Surrogate-model predictions

HfMo2 (100) with an YGa2 (0001) overlayer by surrogate r2SCAN+rVV10 → work of separation (WoS) 3.58 J/m²
CdP2 (100) with an Ir3Si (001) overlayer by surrogate r2SCAN+rVV10 (remark: this method failed a lab check: work of separation) → work of separation (WoS) 2.65 J/m²
TiAl3 (101) with a Ta2N (11-2-1) overlayer by surrogate r2SCAN+rVV10 → work of separation (WoS) 3.72 J/m²
SiO2 (001) [P43212] with a Ni3Si (100) overlayer by surrogate r2SCAN+rVV10 (remark: this method failed a lab check: work of separation) → work of separation (WoS) 2.44 J/m²